Formula; Symmetry; Theory; Result
As2Te2S; C2/m; ML-r²SCAN+rVV10 and r²SCAN; dimensionless Fröhlich hole–phonon coupling constant 0.7
Mo₅MnSi₂; P4̄m2; ML-DFT (r2SCAN); Poisson's coefficient ν 0.26